Machine-learning estimates, not calculations

Task: estimate the estimated r2SCAN+rVV10 result for tungsten carbide (10-10) on top of platinum diarsenide (110) (remark: this method failed a lab check: work of separation).
Answer: work of separation 2.5 J m-2

Task: estimate the estimated r2SCAN+rVV10 result for cobalt monogermanide (001) on top of zirconium monosilicide (001).
Answer: work of separation 3.7 J m-2